Estimated by a model fitted to DFT

- cubic RbHgF3 (100) with a cubic MgAu (110) overlayer: ML-r2SCAN+rVV10 (remark: this method failed a lab check: work of separation) work of separation W_sep 3.31 J m⁻²
- orthorhombic LaBO3 (100) with an orthorhombic Bi2SiO5 (110) overlayer: ML-r2SCAN+rVV10 work of separation W_sep 1.01 J m⁻²
- cubic ScAuSn (110) with a cubic TbHg (111) overlayer: ML-r2SCAN+rVV10 (remark: this method failed a lab check: work of separation) work of separation W_sep 2.24 J m⁻²
- tetragonal TaNi2 (110) with a tetragonal RuO2 (100) overlayer: ML-r2SCAN+rVV10 work of separation W_sep 3.95 J m⁻²